Read every value below as a machine-learned estimate of what the stated method would give, not as a calculation or measurement. Some random noise has been added.

ML-estimated r2SCAN puts the interface segregation energy for S on a host lattice site at the interface of Ge(110) with an overlayer of Ni3Si (Cu3Au type) (remark: an idealized interface) at -2.77 eV.
Checked the ML-estimated r2SCAN best-site segregation energy for interstitial Ti at the boundary between Si(110) and a film of Hf (remark: an idealized interface) and got -2.39 eV.
For the Yb/Si(110) heterointerface hosting substitutional Se on the Si site (remark: an idealized interface), the ML-estimated r2SCAN best-site segregation energy (interface minus semiconductor interior) is -2.5 eV.
The ML-estimated r2SCAN data give the relaxed work of separation (cost per unit area of detaching the film, with the impurity on the more favourable face) for Pd(111) deposited over 9.1 atoms/nm² of H on rock salt-type TiN(110) (remark: not checked against measurements) as 2.0 J/m².
The predicted capture energy (drop in energy on adding one neutral interstitial to the neutral cluster) for the complex formed when an interstitial Cl atom joins a vacancy with two Mg on neighbouring lattice sites in Ge (Fd-3m), using ML-estimated HSE06, is 2.82 eV.
